formula	symmetry	method	estimated SOC-corrected band gap [eV]
CaGd$_2$O$_6$Pt	P2$_1$, No. 4	ML-hybrid DFT (HSE06)	3.9